Estimates from a network trained on simulations for real and hypothetical materials:

We ran ML-r2SCAN+rVV10 on P63/mmc PtSb(10-11) on I4/mcm W2B(211) (remark: this method failed a lab check) and found that its ideal work of separation is 3.36 J/m².
When hexagonal InGaO₃(0001) covered by loellingite FeAs₂(101) is calculated with ML-r2SCAN+rVV10 (remark: this method failed a lab check), the ideal work of separation is 1.17 J/m².
When X₁-La₂SiO₅(100) covered by tetragonal TmOI(001) is calculated with ML-r2SCAN+rVV10 (remark: this method failed a lab check), the ideal work of separation is 0.31 J/m².
When C2/m TaSb2(10-1) on P63mc GaN(10-10) is calculated with ML-r2SCAN+rVV10 (remark: this method failed a lab check), the ideal work of separation is 1.02 J/m².
When orthorhombic AlGaN₂(100) [wurtzite (11-20)] covered by cubic CsBr(110) is calculated with ML-r2SCAN+rVV10 (remark: this method failed a lab check), the ideal work of separation is 0.48 J/m².
When orthorhombic ZnSiN₂(010) covered by orthorhombic NaAlF₄(010) is calculated with ML-r2SCAN+rVV10 (remark: this method failed a lab check), the ideal work of separation is 0.53 J/m².
When tetragonal TeO₂(101) covered by cubic HfN(100) is calculated with ML-r2SCAN+rVV10 (remark: this method failed a lab check), the ideal work of separation is 2.80 J/m².
When rhombohedral RbTbSe₂(11-20) covered by β-Zr₂N₂S(0001), coincidence cell 4 is calculated with ML-r2SCAN+rVV10 (remark: this method failed a lab check), the ideal work of separation is 0.62 J/m².